Formula & Method & Unrelaxed work of separation [J/m²] \\
\hline
1L-TiS3 supported on Y(0001) & ML-r2SCAN+rVV10 & 6.11 \\
1L-InSe supported on ZrSiTe & ML-r2SCAN+rVV10 & 0.26 \\
1L-ZrS2 supported on Rh(100) & ML-r2SCAN+rVV10 & 2.31 \\
1L-SnO supported on Sc(10-10) & ML-r2SCAN+rVV10 & 2.31 \\
1L-PtTe2 supported on Sb(01-12) & ML-r2SCAN+rVV10 & 0.41 \\
1L-GaS supported on NiSi2(111) & ML-r2SCAN+rVV10 & 0.30 \\
1L-BiOCl supported on Sc(0001) & ML-r2SCAN+rVV10 & 5.37 \\
1L-GaTe supported on Ni(111) & ML-r2SCAN+rVV10 & 1.14 \\
1L-MoS2 supported on Pt(100) & ML-r2SCAN+rVV10 & 1.68 \\
1L-Sb2Te3 supported on RuAl(110) & ML-r2SCAN+rVV10 & 2.36 \\
1L-MoSi2N4 supported on Ca2N & ML-r2SCAN+rVV10 & 0.88 \\
1L-MoSSe (Se side down) supported on NbS2 & ML-r2SCAN+rVV10 & 0.36 \\